Formula & Symmetry & System & Method & Remark & Result \\
\hline
BP & F-43m & Be_B defect & an ML model of the study of a defect (r2SCAN, against HSE06's band edges) & further charges may be stable & defect formation energy E_f (EF at midgap, most favorable chemical potentials) 0.8 eV \\
Sm3NiAlS7 & P6_3 & v_S defect & ML-r2SCAN with HSE06 band edges & further charges may be stable; 4f levels left out & E(1+/0) - E_VBM 2.0 eV \\